Approximate values: calculated results with some random noise added.

Within approximate HSE06 + spin-orbit coupling, the CBO (GaP − GaAs₀.₄₃₇₅P₀.₅₆₂₅) for the GaAs₁₋ₓPₓ (x = 0.5625)/GaP interface (substrate: GaP(001)) comes to -0.02 eV.
When the AlₓGa₁₋ₓAs (x = 0.375)/GaAs interface (substrate: Al₀.₃₇₅Ga₀.₆₂₅As(001)) is treated with approximate HSE06 + spin-orbit coupling, the CBO (GaAs − Al₀.₃₇₅Ga₀.₆₂₅As) is -0.12 eV.
The table lists the approximate HSE06 + spin-orbit coupling CBO (Ge₀.₉₆₈₇₅Sn₀.₀₃₁₂₅ − Si₀.₂₅Ge₀.₇₅) for the Si₁₋ₓGeₓ (x = 0.75)/Ge₁₋ₓSnₓ (x = 0.03125) interface (substrate: Ge(001)) as 0.11 eV.
As for the SrZrO₃/SrₓPb₁₋ₓZrO₃ (x = 0.5) interface (substrate: Sr₀.₅Pb₀.₅ZrO₃(001)) (remark: this method failed a lab check: barrier for electrons), the CBO (Sr₀.₅Pb₀.₅ZrO₃ − SrZrO₃) with approximate dielectric-dependent hybrid + spin-orbit coupling comes out at -0.36 eV.
The CBO (In₀.₇₅Ga₀.₂₅P − In₀.₅Al₀.₅As₀.₅P₀.₅) that approximate HSE06 + spin-orbit coupling assigns to the In₀.₅Al₀.₅As₀.₅P₀.₅/InₓGa₁₋ₓP (x = 0.75) interface (substrate: InP(001)) is about -0.43 eV.
According to approximate dielectric-dependent hybrid + spin-orbit coupling, the CBO (KNb₀.₂₅Sb₀.₇₅O₃ − SrZr₀.₅Ti₀.₅O₃) for the SrZrₓTi₁₋ₓO₃ (x = 0.5)/KNbₓSb₁₋ₓO₃ (x = 0.25) interface (substrate: KNb₀.₂₅Sb₀.₇₅O₃(001)) (remark: this method failed a lab check: barrier for electrons) equals about -1.9 eV.
The approximate HSE06 + spin-orbit coupling CBO (In₀.₄₃₇₅Ga₀.₅₆₂₅As − Al₀.₈₁₂₅Ga₀.₁₈₇₅As) for the AlₓGa₁₋ₓAs (x = 0.8125)/InₓGa₁₋ₓAs (x = 0.4375) interface (substrate: GaAs(001)) is -0.4 eV.
Property: CBO (AlAs₀.₅Sb₀.₅ − In₀.₁₈₇₅Al₀.₈₁₂₅As₀.₆₈₇₅Sb₀.₃₁₂₅); system: In0.1875Al0.8125As0.6875Sb0.3125/AlAs0.5Sb0.5 on InP(001); approximate HSE06 + spin-orbit coupling value: about -0.1 eV.
Approximate HSE06 + spin-orbit coupling puts the CBO (InP − In₀.₅Al₀.₅As) for In0.5Al0.5As/InP on InP(110) at -0.2 eV.
